ML estimates for materials that may not exist

Crystal	Theory	Remark	Work of separation [J/m²]
film of Tl(0001) on Ti-terminated Ti3SiC2(0001)	ML-r2SCAN+rVV10	this method failed a lab check	2.40
film of CuZn(110) on HfN(110)	ML-r2SCAN+rVV10	this method failed a lab check	2.94
film of Pd(001) on LiAlO2(100)	ML-r2SCAN+rVV10	this method failed a lab check	0.77
film of TiN(001) on baddeleyite-type ZrO2(001)	ML-r2SCAN+rVV10	this method failed a lab check	1.37
film of Cr(110) on MoSi2(110)	ML-r2SCAN+rVV10	this method failed a lab check	4.38
film of Os(0001) on Sn-terminated Zr2SnC(0001)	ML-r2SCAN+rVV10	this method failed a lab check	3.53
film of Sc(0001) on Nb2O5(100)	ML-r2SCAN+rVV10	this method failed a lab check	4.54
Mo(110) on La2O3(0001) (A-type sesquioxide structure)	ML-r2SCAN+rVV10	this method failed a lab check	1.58
film of Ag(001) on CaTiO3(001)	ML-r2SCAN+rVV10	this method failed a lab check	0.75
Bi(0001) on Mo-ended Mo3Si(110) (A15 structure)	ML-r2SCAN+rVV10	this method failed a lab check	2.18
film of RuAl(110) on ZnGa2O4(001)	ML-r2SCAN+rVV10	this method failed a lab check	1.44
TiN(001) on MoO3(100) (molybdite structure)	ML-r2SCAN+rVV10	this method failed a lab check	1.51
Ir(111) on Al-ended Nb2AlC(0001) (211 MAX structure)	ML-r2SCAN+rVV10	this method failed a lab check	5.03
film of Ag(111) on RhSi(001)	ML-r2SCAN+rVV10	this method failed a lab check	2.11
film of K(110) on LaScO3(001)	ML-r2SCAN+rVV10	this method failed a lab check	0.44
film of Pt(001) on BaF2(111)	ML-r2SCAN+rVV10	this method failed a lab check	0.61
film of Al(001) on Ti-terminated PbTiO3(100)	ML-r2SCAN+rVV10	this method failed a lab check	1.34
film of Os(0001) on AlF3(01−12)	ML-r2SCAN+rVV10	this method failed a lab check	0.46
film of Pt(111) on Pt2Si(100)	ML-r2SCAN+rVV10	this method failed a lab check	3.55
film of In(101) on CaSnO3(001)	ML-r2SCAN+rVV10	this method failed a lab check	1.00
Au(111) on NaF(110) (rock salt structure)	ML-r2SCAN+rVV10	this method failed a lab check	0.51
film of Pt(001) on Ca-terminated CaTiO3(010)	ML-r2SCAN+rVV10	this method failed a lab check	1.33
Na(110) on Ta-ended TaB2(0001) (aluminium diboride structure)	ML-r2SCAN+rVV10	this method failed a lab check	1.52
film of Ru(0001) on SrO-terminated SrTiO3(001)	ML-r2SCAN+rVV10	this method failed a lab check	0.88
Na(110) on Hf-ended SrHfO3(010) (orthorhombic perovskite structure)	ML-r2SCAN+rVV10	this method failed a lab check	0.81
Pd(111) on TaC(001) (rock salt structure)	ML-r2SCAN+rVV10	this method failed a lab check	3.34
film of Pb(001) on LaGaO3(010)	ML-r2SCAN+rVV10	this method failed a lab check	1.33
NiAl(110) on Li3PO4(110) (lithiophosphate structure)	ML-r2SCAN+rVV10	this method failed a lab check	0.49
film of Ru(0001) on Li2SiO3(100)	ML-r2SCAN+rVV10	this method failed a lab check	0.61
Rh(001) on HfSi(111) (FeB structure)	ML-r2SCAN+rVV10	this method failed a lab check	5.16
film of W(110) on VSi2(0001)	ML-r2SCAN+rVV10	this method failed a lab check	5.16
Fe(110) on Sc2Si2O7(110) (thortveitite structure)	ML-r2SCAN+rVV10	this method failed a lab check	1.24